# Output of a DFT surrogate for possibly hypothetical materials (not first-principles results)

[ML-r²SCAN+rVV10] TiBe3TeF14 (P212121): valence-band hole effective mass = 18.9 m0
[an ML model of a dielectric-dependent hybrid + spin-orbit coupling] SrHfO3/KTa0.25Nb0.75O3 heterojunction on BaSnO3(001) (remark: this method failed a lab check): valence band offset (SrHfO3 relative to KTa0.25Nb0.75O3) = -0.64 eV
[ML-r2SCAN] largely disordered BaPt/a-HfO2, with 2 O/nm² at the interface (remark: a learned potential made the glass; this method failed a lab check): effective work function of the metal on the dielectric = 3.57 eV
[ML-r²SCAN+rVV10] Ti3BW (Pm-3m): ΔHf = -0.17 eV/atom
[ML-r2SCAN] RbPdF3 (P1, No. 1): bulk modulus B0 = 29.9 GPa
[ML-r²SCAN with HSE06 band edges] ScGaN2 (R-3m), Al on Ga's site (remark: further charges may be stable): ε(0/−) − Ev = 2.91 eV
[ML-r2SCAN] In3MnO6 (R-3, No. 148), In_Mn + Mn_In antisite pair, charge: 0: E_f (close antisite pair) = 0.16 eV
[ML-r²SCAN+rVV10] IrO2 (100)/Sb2S3 (100) interface (remark: this method failed a lab check): work of separation (WoS) = 1.34 J m-2
[ML-HSE06 + spin-orbit coupling] In0.5Ga0.5As/AlAs0.8125Sb0.1875 heterojunction on InP(001) (remark: this method failed a lab check): valence band offset (In0.5Ga0.5As relative to AlAs0.8125Sb0.1875) = 0.22 eV
[ML-r²SCAN and r²SCAN+rVV10] Y3AsSe3 (I4132, No. 214): static dielectric constant ε0 = 17.3
[ML-r²SCAN+rVV10] Cu6TiSi2S9 (Imm2, No. 44): valence-band hole effective mass = 1.05 m0
[ML-r²SCAN with HSE06's shift] amorphous hafnium silicon lanthanum oxide (Hf0.48Si0.36La0.16O1.92) (remark: a learned potential made the glass; this method failed a lab check): predicted Tauc gap = 5.92 eV